Properties predicted by machine learning for materials that may not exist (not first-principles results)

Task: estimate the ML-DFT-r2SCAN result for C5H7N9 (#7) (remark: without LO-TO splitting).
Answer: ω_max(Γ) 3501 cm⁻¹

Q: What does ML-DFT-r2SCAN give for Mg6Ta4Co3Mo2Ir2 (#99) (remark: without LO-TO splitting)?
A: The ω_max(Γ) is 344 cm⁻¹.

Q: What does ML-DFT-r2SCAN give for the zinc americium nitride ZnAmN2 (#33) (remark: without LO-TO splitting)?
A: The ω_max(Γ) is 633 cm⁻¹.

Task: estimate the ML-DFT-r2SCAN result for KLiSe2O7 (#82) (remark: without LO-TO splitting).
Answer: ω_max(Γ) 943 cm⁻¹

Task: estimate the ML-r2SCAN+U result for MgCoN4O12 (#15) (remark: without LO-TO splitting).
Answer: ω_max(Γ) 1536 cm⁻¹

Q: What does ML-DFT-r2SCAN give for KH2P3O9 (#2) (remark: without LO-TO splitting)?
A: The ω_max(Γ) is 2847 cm⁻¹.

Q: What does ML-r2SCAN+U give for the manganese vanadium oxide MnVO2 (#166) (remark: without LO-TO splitting)?
A: The ω_max(Γ) is 516 cm⁻¹.

Task: estimate the ML-HSEsol result for Rb4LiBa8SeBr3Cl16 (#1) (remark: without LO-TO splitting).
Answer: ω_max(Γ) 243 cm⁻¹

Task: estimate the ML-DFT-r2SCAN result for BaPbGeO4 (P212121) (remark: without LO-TO splitting).
Answer: ω_max(Γ) 778 cm⁻¹

Task: estimate the ML-DFT-r2SCAN result for SiNiB (#8) (remark: without LO-TO splitting).
Answer: ω_max(Γ) 793 cm⁻¹

Task: estimate the ML-DFT-r2SCAN result for the cesium iridium telluride CsIrTe2 (#166) (remark: without LO-TO splitting).
Answer: ω_max(Γ) 175 cm⁻¹

Task: estimate the ML-DFT-r2SCAN result for YPa2H2O6 (#34) (remark: without LO-TO splitting).
Answer: ω_max(Γ) 2094 cm⁻¹